Approximate values from a learned model for real and hypothetical materials

According to ML-r²SCAN+rVV10 with HSE06 band edges, WC-type ZrTe(10-11) on cubic KZnF3(100) (remark: this method failed a lab check) has an electron barrier of 1.06 eV.